Estimated by a model fitted to DFT

* ZrB₂(101̄1) [P6/mmm]/Tm(0001) [P6₃/mmc] stack: ML-estimated r²SCAN+rVV10 work of separation per unit area 3.34 J m⁻²
* Pd(110) [Fm3̄m]/Hf₅Si₃(101̄0) [P6₃/mcm] stack: ML-estimated r²SCAN+rVV10 work of separation per unit area 5.41 J m⁻²
* SnSe₂(0001) [P3̄m1]/CuInS₂(101) [I4̄2d] stack: ML-estimated r²SCAN+rVV10 work of separation per unit area 0.27 J m⁻²
* Co(101̄1) [P6₃/mmc]/Te₂SO₇(110) [Pmn2₁] stack: ML-estimated r²SCAN+rVV10 (remark: this method failed a lab check: work of separation) work of separation per unit area 1.57 J m⁻²